Estimates, from a fitted model

compound | ML-estimated Debye temperature Θ_D [kelvin]
CaAs12Os4: 350
NdGePd: 256
K3Ba4Ca3Mn2As7: 206
Ti2AlO: 589
La0.8Y0.2Cu0.4Te2: 211
MgPb4Se5: 182
CeAl2Cu2: 323
LuAs12Ru4 (Im-3): 352
LiNbSiO5: 566
Ta4InSe8: 201
Tl5C3: 150
Ba2CuTe0.8Mo0.2O6: 355
CrGaS3: 308
Ce0.71Gd0.29Ni3: 294
Li2KCaO4: 488
Cs7Cr4Te8: 114
AgSe2: 186
PrAuTe (P-62m): 199
LaMn3As: 294
NdSiRh3 (Pm-3m): 304
Bi2PdPt0.9Ni0.1: 163
Ce3Bi4Mo3: 191
SnGeS4: 217
SrPtSn2: 207
CeSnCo (P-62m): 262
Ag4Au2Ta3: 238
Zr2Ni0.1Fe0.9: 256
Ce0.49Nd0.51B6: 700
SrAl9Sn2: 309
RbTaCuO4: 321
Rb3PtH5: 185
SmCo5.9Ga6.1: 402